As4BaGeMg in Ama2, no. 40 by ML-r²SCAN+rVV10 -> bulk modulus B0 42.5 GPa
B144Mg15N16Pb in R3m, no. 160 by ML-r2SCAN -> bulk modulus B0 212 GPa
Pb2MnTeO6 in C2/m by ML-r²SCAN+U -> bulk modulus B0 127 GPa
AlNi6Si2Sn2 in P-62m, no. 189 by ML-r2SCAN -> bulk modulus B0 155 GPa
MgRh2Sc in P4/mmm, no. 123 by ML-r2SCAN -> bulk modulus B0 140 GPa
MgMn6W in P4/mmm, no. 123 by ML-r2SCAN -> bulk modulus B0 85 GPa
Rb2SiBr4 in P21/m by ML-r2SCAN -> bulk modulus B0 10.0 GPa
AsK3O8Ta2 in P21, no. 4 by ML-r2SCAN -> bulk modulus B0 37.9 GPa
Ag7Pd5 in Fmmm, no. 69 by ML-r2SCAN -> bulk modulus B0 134 GPa
Ba4InAgAs2Pd12 in P4mm by ML-r2SCAN -> bulk modulus B0 81 GPa
Sr2MgCo2Pd in P-6m2 by ML-r²SCAN+rVV10 -> bulk modulus B0 48.6 GPa
As6Mg5Rh6 in Im-3m, no. 229 by ML-r2SCAN -> bulk modulus B0 126 GPa
AgBa5Rh in P21/m, no. 11 by ML-r2SCAN -> bulk modulus B0 12.1 GPa
AgB3Ir4 in P4/mmm, no. 123 by ML-r2SCAN -> bulk modulus B0 270 GPa
MgK2H4 in Fd-3m by ML-r2SCAN -> bulk modulus B0 22.1 GPa
Cu2Ga2Mn2TiZr in P-4m2, no. 115 by ML-r2SCAN -> bulk modulus B0 113 GPa